Machine-learning estimates, not calculations

[ML-estimated r2SCAN+rVV10] NiAl (110) coating on ζ-Fe2N-structured W2C (111) (remark: this method has passed no lab check, and failed one on pairs that react): W_sep = 3.09 J/m²
[ML-estimated r2SCAN+rVV10] Sr (10-10)/DyH2 (111) interface: W_sep = 0.82 J/m²
[ML-estimated r2SCAN+rVV10] P4/nmm SrTiN2(001) on R-3m NaErS2(0001): W_sep = 0.74 J/m²
[ML-estimated r2SCAN+rVV10] Fe3Al (100)/Sb2Se3 (101) interface (remark: this method failed a lab check: work of separation): W_sep = 2.36 J/m²
[ML-estimated r2SCAN+rVV10] Sr3V2O8 (0001)/La4Ti3O12 (0001) interface: W_sep = 1.63 J/m²
[ML-estimated r2SCAN+rVV10] Mo3Ge (110)/AlP (110) interface (remark: this method failed a lab check: work of separation): W_sep = 2.75 J/m²
[ML-estimated r2SCAN+rVV10] Im-3m Nb(110) on R-3c Al2O3(01-12) (remark: this method failed a lab check: work of separation): W_sep = 1.9 J/m²
[ML-estimated r2SCAN+rVV10] P-4m2 AlInAs2(100) [zincblende (110)] on P213 RuSi(110): W_sep = 2.04 J/m²
[ML-estimated r2SCAN+rVV10] Al (111) coating on Ta-terminated ε-Fe2N-structured Ta2N (10−11) (remark: this method has passed no lab check, and failed one on pairs that react): W_sep = 3.63 J/m²
[ML-estimated r2SCAN+rVV10] TaNi3 (010)/RuB2 (100) interface: W_sep = 5.3 J/m²
[ML-estimated r2SCAN+rVV10] Nb3Si2 (100)/Ca3SnO (110) interface (remark: this method failed a lab check: work of separation): W_sep = 1.88 J/m²
[ML-estimated r2SCAN+rVV10] LuMg (110)/YbHg (111) interface: W_sep = 2.05 J/m²
[ML-estimated r2SCAN+rVV10] Fm-3m Cu(100) on F-43m CuBr(111)A (remark: this method failed a lab check: work of separation): W_sep = 1.2 J/m²
[ML-estimated r2SCAN+rVV10] TaN (11-20) [P-6m2]/Ba5Ta4O15 (0001) interface (remark: this method failed a lab check: work of separation): W_sep = 2.03 J/m²
[ML-estimated r2SCAN+rVV10] InTe (100)/NiSi (001) interface: W_sep = 1.3 J/m²
[ML-estimated r2SCAN+rVV10] Fm-3m Au(111) on F-43m AlP(100) (remark: this method failed a lab check: work of separation): W_sep = 1.8 J/m²
[ML-estimated r2SCAN+rVV10] ScB2 (11-20)/Ag2ZnSnS4 (103) interface (remark: this method failed a lab check: work of separation): W_sep = 2.45 J/m²
[ML-estimated r2SCAN+rVV10] Al (111)/InSe (0001) [P6_3/mmc] interface (remark: this method failed a lab check: work of separation): W_sep = 0.36 J/m²
[ML-estimated r2SCAN+rVV10] Nb5Te4 (100)/Pd (100) interface: W_sep = 1.91 J/m²
[ML-estimated r2SCAN+rVV10] K2SO4 (001)/BaMg2Bi2 (10-11) interface: W_sep = 0.45 J/m²
[ML-estimated r2SCAN+rVV10] SrBiO3 (011)/CaSnF6 (01-12) interface: W_sep = 0.69 J/m²
[ML-estimated r2SCAN+rVV10] Ir (111)/Ni3S2 (10-11) interface: W_sep = 2.73 J/m²
[ML-estimated r2SCAN+rVV10] Ru5Si3 (110)/LaSeF (0001) interface (remark: this method failed a lab check: work of separation): W_sep = 0.98 J/m²
[ML-estimated r2SCAN+rVV10] CoPt (001)/rhombohedral Al2O3 (0001) interface (remark: this method failed a lab check: work of separation): W_sep = 1.35 J/m²
[ML-estimated r2SCAN+rVV10] CoSi2 (110)/hexagonal NbN (10-11) interface: W_sep = 3.75 J/m²
[ML-estimated r2SCAN+rVV10] Nb6C5 (11-1)/Li (100) interface: W_sep = 2.45 J/m²
[ML-estimated r2SCAN+rVV10] Pm-3m PrMg(100) on Fm-3m GeTe(100) (remark: this method failed a lab check: work of separation): W_sep = 2.29 J/m²
[ML-estimated r2SCAN+rVV10] Zr(0001) on Zr-ended CaZrO3(010) (orthorhombic perovskite structure) (remark: this method failed a lab check: a work of adhesion's change between two substrates): W_sep = 2.13 J/m²
[ML-estimated r2SCAN+rVV10] I4/mmm WSi2(110) on Pnma MoO3(100) (remark: this method failed a lab check: work of separation): W_sep = 1.73 J/m²
[ML-estimated r2SCAN+rVV10] F-43m AlSb(110) on R-3m TlBiS2(10-14): W_sep = 0.82 J/m²
[ML-estimated r2SCAN+rVV10] YAg (111)/c-BN (111)B interface (remark: this method failed a lab check: work of separation): W_sep = 3.59 J/m²
[ML-estimated r2SCAN+rVV10] Ca (111) coating on M′-fergusonite-structured YTaO4 (−111) (remark: this method failed a lab check: a work of adhesion's change between two substrates): W_sep = 1.11 J/m²